Machine-learning estimates for known or invented materials (not first-principles results):

an ML model of a learned potential run on amorphous Mg64Ti21Ta15 oxide finished: density = 4.5 g/cm³
an ML model of a learned potential run on a-As0.02Sb0.19Te0.65S0.14 finished: density = 5.6 g/cm³
an ML model of a learned potential run on amorphous Si–La–O (30.8 at.% Si, 3 at.% La and 66.2 at.% O) finished: density = 2.5 g/cm³
an ML model of a learned potential run on amorphous Si–Ti–Y–O (30.3 at.% Si, 1.7 at.% Ti, 1.7 at.% Y and 66.4 at.% O) finished: density = 2.3 g/cm³
an ML model of a learned potential run on amorphous Sb60Mg24Sc16 oxide finished: density = 4.3 g/cm³
an ML model of a learned potential run on amorphous As42Sr36Sc22 oxynitride with 10% N finished: density = 4.2 g/cm³
an ML model of a learned potential run on a-SiLaTiOxNy (Si:La:Ti = 63:31:6, O:N = 69:31) finished: density = 4.1 g/cm³
an ML model of a learned potential run on a-Ge0.18Si0.07S0.75 finished: density = 2.1 g/cm³
an ML model of a learned potential run on amorphous Sb92La8 oxynitride with 16% N finished: density = 5.1 g/cm³
an ML model of a learned potential run on a-Si0.43Ti0.42Ta0.15O2.075 finished: density = 3.6 g/cm³
an ML model of a learned potential run on a-Ge0.44As0.26Sb0.2Te0.1 finished: density = 5.3 g/cm³
an ML model of a learned potential run on a-SiTaTiOxNy (Si:Ta:Ti = 81:14:5, O:N = 83:17) finished: density = 3.1 g/cm³